Properties predicted by machine learning for real and hypothetical materials (not simulated directly):

Calculations on a Ba2 Hf1 O4(100) slab [I4/mmm, #139] (from the bulk band edges) with ML-hybrid DFT (HSE06) yield a valence band maximum below the vacuum level of 4.93 eV.
With ML-r2SCAN+U, we obtain for the neutral V_Fe defect in F4 Fe1 Mg1 [C2/c, #15] (Fe-rich) an E_f of 2.86 eV.
With ML-DFT (r2SCAN), we obtain for the (100) surface of Ca4Be3Se [I4/mmm] an electron work function of 2.83 eV.
Calculations on Ag1 Be1 Hg1 In1 Te4 [I-4, #82] with ML-r2SCAN+rVV10 yield a formation energy per atom of -0.31 eV/atom.
With ML-DFT (r2SCAN), we obtain for Cu2SiAs2Se [Cmc21] (remark: without LO-TO splitting) a highest optical phonon frequency at Γ of 399 cm^-1.
Calculations on vanadium replacing W in Mo1 S4 W1 [Amm2, #38] with ML-r2SCAN+rVV10 with HSE06 band edges (remark: further charges may be stable) yield a charge-state transition level (0/-) referenced to the VBM of 0.09 eV.
Calculations on an Al1 Fe13 Ni1(10-10) slab [P-62m, #189] with ML-RPBE yield a H adsorption energy (RPBE) of -0.54 eV.
With ML-HSE06+SOC, we obtain for the interface of Al0.25Ga0.75Sb with In0.125Al0.375Ga0.5Sb on Al0.5Ga0.5Sb(001) (remark: this method failed a lab check) a band offset CBM(In0.125Al0.375Ga0.5Sb) − CBM(Al0.25Ga0.75Sb) of 0.13 eV.
With ML-r2SCAN+rVV10, we obtain for amorphous Bi55N29Zr16 oxide (remark: a learned potential made the glass) a dens. of 6.99 g cm⁻³.
Calculations on β-Al0.5In0.5GaO3/β-Al1.25In0.5Ga0.25O3 on β-Al0.75Ga1.25O3(001) with an ML model of a dielectric-dependent hybrid+SOC (remark: this method failed a lab check) yield a band offset CBM(β-Al1.25In0.5Ga0.25O3) − CBM(β-Al0.5In0.5GaO3) of 0.50 eV.
Calculations on a Fr3 Ge3 N12 Sc4(100) slab [F-43m, #216] with ML-rev-vdW-DF2 yield an electron work function of 3.44 eV.
Calculations on Li1 N1 O3 Si2 [Pc, #7] with ML-DFT (r2SCAN) yield an electron effective mass of 0.53 m₀.